Estimated by a model fitted to DFT

Compound  Theory  Remark  Work of separation [J/m²]
Dy(0001) deposited on Ti8C5(0001)  ML-estimated r²SCAN+rVV10  -  3.45
RuAl(110)/NbN(110) (rock salt structure) interface  ML-estimated r²SCAN+rVV10  this method has passed no lab check, and failed one on pairs that react  3.83
P21/m HfSe3(001) on R-3m Bi2Te2S(0001)  ML-estimated r²SCAN+rVV10  -  0.31
Cmcm YGe3(010) on Pnnm FeP2(010)  ML-estimated r²SCAN+rVV10  this method failed a lab check: work of separation  2.19